Approximate values: calculated results with some random noise added.

Evaluating the metastable (0/-1) thermodynamic transition level below the conduction band edge for a hydrogen–germanium defect pair (Hᵢ–Ge_Si) in beta-N₄Si₃ (P6₃/m, #176) with approximate HSE06 gives about 3.96 eV.
With exchange and correlation described by approximate HSE06, the metastable (+2/+1) thermodynamic transition level below the conduction band edge for S on O's site next to a vacancy of Hf in monoclinic HfO2 (P21/c) (remark: S_O–v_Hf can rearrange into a lower defect) is about 0.79 eV.
The short answer is that the approximate HSE06 metastable (+1/0) thermodynamic transition level below the conduction band edge for an oxygen–zirconium defect pair (Oᵢ–Zr_In) in c-In₂O₃ is 0.65 eV.
With exchange and correlation described by approximate HSE06, the metastable (+2/+1) thermodynamic transition level below the conduction band edge for a magnesium–boron defect pair (Mg_Si–B_Si) in quartz (O₂Si) (P3₂21, #154) (remark: the host may rearrange around B_Si–Mg_Si(+2)) is about 7.33 eV.
For an oxygen–titanium defect pair (Oᵢ–Ti_Zr) in monoclinic O₂Zr, we find the approximate HSE06 metastable (0/-1) thermodynamic transition level below the conduction band edge to be 2.92 eV.
Here the metastable (0/-1) thermodynamic transition level below the conduction band edge for a scandium–sodium defect pair (Sc_Ti–Na_Sr) in antiferrodistortive O₃SrTi (remark: sensitive to the host's soft mode; the perfect host can distort, which the reference lacks; the host may rearrange around Na_Sr–Sc_Ti(0)) is given by approximate HSE06 as 2.8 eV.
